Machine-learning estimates, not calculations

Within surrogate r²SCAN+rVV10, the cubic V3Sb (110)/hexagonal Zn (0001) interface is found to have an interfacial work of separation of 3.9 J/m².

Within surrogate r²SCAN+rVV10, the monoclinic SrBi2O4 (100)/tetragonal SrHCl (001) interface is found to have an interfacial work of separation of 0.2 J/m².

Within surrogate r²SCAN+rVV10, the cubic La (100)/tetragonal CoGa3 (001) interface is found to have an interfacial work of separation of 2.9 J/m².

the tetragonal ZnSnP2 (101)/orthorhombic RuAs2 (001) interface was studied in surrogate r²SCAN+rVV10, where its interfacial work of separation equals 1.7 J/m².

Within surrogate r²SCAN+rVV10, P-6m2 NbN(10-10) on R-3 La4Ti3O12(0001) (remark: this method failed a lab check: work of separation) is found to have an interfacial work of separation of 0.8 J/m².

the orthorhombic perovskite SrRuO3 (100)/hexagonal Nb4AlC3 (0001) interface was studied in surrogate r²SCAN+rVV10, where its interfacial work of separation equals 3.4 J/m².

the orthorhombic TiSi (210)/rhombohedral MgCN2 (01-12) interface was studied in surrogate r²SCAN+rVV10 (remark: this method failed a lab check: work of separation), where its interfacial work of separation equals 0.5 J/m².

Sb(0001) on RuO2(101) (rutile structure) was studied in surrogate r²SCAN+rVV10 (remark: this method has passed no lab check, and failed one on pairs that react), where its interfacial work of separation equals 0.8 J/m².

Within surrogate r²SCAN+rVV10, the α-Th (100)/triclinic HfZrO4 (001) [baddeleyite (001)] interface (remark: this method failed a lab check: work of separation) is found to have an interfacial work of separation of 2.4 J/m².

the hexagonal Hf (0001)/MoSi2-type TaNi2 (112) interface was studied in surrogate r²SCAN+rVV10, where its interfacial work of separation equals 4.8 J/m².

Within surrogate r²SCAN+rVV10, the face-centered cubic Ag (100)/hexagonal WSe2 (0001) interface (remark: this method failed a lab check: work of separation) is found to have an interfacial work of separation of 0.8 J/m².

Within surrogate r²SCAN+rVV10, the hexagonal Mg (10-10)/cubic Si (111) interface (remark: this method failed a lab check: work of separation) is found to have an interfacial work of separation of 2 J/m².